At the ML-r2SCAN with HSE06 band edges level, Ge on P's site in InGaP2 in R3m (in the growth that favours it most) (remark: further charges may be stable) shows a formation energy E_f of the defect with charge 0 for a Fermi level at the top of the valence band of 1.1 eV. According to ML-r2SCAN+rVV10 with HSE06 band edges, the point defect Naᵢ in CsNaTe in Pnma (in the growth that favours it most) (remark: further charges may be stable) has a formation energy E_f of the defect with charge 0 for a Fermi level at the top of the valence band of 1.6 eV. According to ML-r2SCAN with HSE06 band edges, I vacancy in NH4PbI3 in Pnma (in the growth that favours it most) (remark: further charges may be stable) has a formation energy E_f of the defect with charge 0 for a Fermi level at the top of the valence band of 1.6 eV. According to ML-r2SCAN with HSE06 band edges, the point defect Li_Mg in magnesium selenite in Pnma (in the growth that favours it most) (remark: further charges may be stable) has a formation energy E_f of the defect with charge 0 for a Fermi level at the top of the valence band of 1.5 eV. According to ML-r2SCAN+rVV10 with HSE06 band edges, the point defect N_As in BaSr₂As₂ in P3̄m1 (in the growth that favours it most) (remark: further charges may be stable) has a formation energy E_f of the defect with charge 0 for a Fermi level at the top of the valence band of 1.5 eV. At the ML-r2SCAN with HSE06 band edges level, the point defect O_Sb in Mg₂Si₂AsSb₃ in C2 (in the growth that favours it most) (remark: further charges may be stable) shows a formation energy E_f of the defect with charge 0 for a Fermi level at the top of the valence band of 2.9 eV. At the ML-r2SCAN with HSE06 band edges level, the point defect Sn_Mg in Mg₂Sn₂As₃P in C2 (in the growth that favours it most) (remark: further charges may be stable) shows a formation energy E_f of the defect with charge 0 for a Fermi level at the top of the valence band of 1.5 eV. At the ML-r2SCAN with HSE06 band edges level, the point defect S_Se in iron diselenide in Pnnm (in the growth that favours it most) (remark: further charges may be stable) shows a formation energy E_f of the defect with charge 0 for a Fermi level at the top of the valence band of 0.2 eV.